Machine-learning estimates for known or invented materials (not first-principles results).

a-WTeS (atomic ratio W:Te:S = 33:48:19)
functional: ML-r2SCAN+rVV10
remark: a learned potential made the glass
Young's modulus: 39 GPa